Properties predicted by machine learning for known or invented materials:

formula & symmetry & case & method & remark & result \\
\hline
amorphous Sc$_{18}$Te$_{65}$S$_{17}$ (at.%) & - & - & ML-r2SCAN with HSE06's shift & a learned potential made the glass; this method failed a lab check & estimated Tauc gap energy E$_T$ 0.82 eV \\
BiTb$_3$Te$_2$ & Pm, #6 & - & ML-r2SCAN & - & bulk resistivity at room temperature 34.1 μΩ-cm \\
TlInTe$_2$ (110) [I4/mcm]/MgTe (10$\bar{1}$0) [P6$_3$mc] & - & - & ML-r2SCAN+rVV10 with HSE06 band edges & - & valence band step from the substrate to the film 0.84 eV \\
RhPS & Pbcn, #60 & - & ML-DD-r2SCANH with spin-orbit coupling & - & estimated band gap E$_g$ 1.79 eV \\
(510) Mg$_5$Se$_4$S surface & Cmc2$_1$, #36 & - & ML-r2SCAN & - & ionization potential 6.49 eV \\
GaTaW$_2$ & Fm$\bar{3}$m, #225 & - & ML-r2SCAN & - & estimated band gap E$_g$ 0.00 eV \\
Al0.625Ga0.375As0.4375Sb0.5625/InAs0.6875P0.3125 on Zn0.375Cd0.625Se(001) & - & - & ML-HSE06 + spin-orbit coupling & this method failed a lab check & valence band step from the second layer to the first layer 0.22 eV \\
(001) Ni$_7$Rh$_2$Cu surface & P$\bar{1}$, #2 & - & ML-RPBE & - & RPBE adsorption energy of H -0.40 eV \\
Sc$_3$Ti$_4$N$_8$ & I4/mmm, #139 & - & ML-r2SCAN & - & bulk resistivity at room temperature 46.0 μΩ-cm \\
I-42m Cu2ZnSiTe4(110) on Pnnm CuSe2(010) & - & - & ML-r2SCAN+rVV10 & this method failed a lab check & W$_{sep}$ 0.57 J/m^2 \\
CrGa$_{31}$P$_{32}$ & Cmm2, #35 & - & ML-r2SCAN+rVV10 & - & modulus of rigidity 54 GPa \\
RhIn3Gd4Cl24 & I-4, #82 & - & ML-r2SCAN+rVV10 & - & electron band mass 15.0 m0 \\
amorphous (HfO$_2$)$_{0.434}$(ZrO$_2$)$_{0.361}$(Ta$_2$O$_5$)$_{0.12}$(La$_2$O$_3$)$_{0.084}$ & - & - & ML-r2SCAN with HSE06's shift & a learned potential made the glass; this method failed a lab check & estimated Tauc gap energy E$_T$ 5.04 eV \\
amorphous (La$_2$O$_3$)$_{0.528}$(Nb$_2$O$_5$)$_{0.324}$(HfO$_2$)$_{0.148}$ & - & - & ML-r2SCAN+rVV10 & a learned potential made the glass & elastic modulus 82 GPa \\
monolayer PtSe2 on TiN(100) & - & - & ML-r2SCAN+rVV10 & - & unrelaxed work of adhesion 1.02 J/m^2 \\
body-centered cubic W & - & dilute Al solute & ML-r2SCAN & - & heat of solution with respect to the pure elemental solute 0.02 eV \\